Surrogate-model predictions

film of Dy(0001) on Ti2C(110)
functional: ML-r2SCAN+rVV10
work of separation: 3.5 J/m²

film of CaMg2Sb2(10-11) on MgH2(110)
functional: ML-r2SCAN+rVV10
work of separation: 0.5 J/m²

film of Cu3TaTe4(100) on AgIn5Se8(001)
functional: ML-r2SCAN+rVV10
work of separation: 0.9 J/m²

Fm-3m Th(111) on Fm-3m MgO(100)
functional: ML-r2SCAN+rVV10
remark: this method failed a lab check: work of separation
work of separation: 0.8 J/m²

Co(0001) on SrF2(110)
functional: ML-r2SCAN+rVV10
remark: this method failed a lab check: a work of adhesion's change between two substrates
work of separation: 0.5 J/m²

film of ZrGe2(010) on ThRh3(110)
functional: ML-r2SCAN+rVV10
work of separation: 4.1 J/m²

film of orthorhombic BaTiO3(100) on SrTiO3(110)
functional: ML-r2SCAN+rVV10
work of separation: 1.5 J/m²

film of Nb3S4(10-10) on MgSe2(100)
functional: ML-r2SCAN+rVV10
remark: this method failed a lab check: work of separation
work of separation: 1.4 J/m²

Sn(100) on Na2O(110)
functional: ML-r2SCAN+rVV10
remark: this method failed a lab check: a work of adhesion's change between two substrates
work of separation: 1 J/m²

film of NiSi(001) on K2PtCl4(001)
functional: ML-r2SCAN+rVV10
remark: this method failed a lab check: work of separation
work of separation: 0.5 J/m²

film of Ir(110) on rhombohedral Ga2O3(01-12)
functional: ML-r2SCAN+rVV10
remark: this method failed a lab check: work of separation
work of separation: 2.3 J/m²

film of LaZn(100) on Ru2B3(10-11)
functional: ML-r2SCAN+rVV10
work of separation: 3.3 J/m²